compound	symmetry	method	remark	result
amorphous Zr0.59Ti0.25Ta0.16Ox	-	ML-r²SCAN+rVV10	a learned potential made the glass	volumetric mass density 5.65 g cm⁻³
Rb3FeO2(CN)4	#2	ML-r2SCAN	-	K_0 17.2 GPa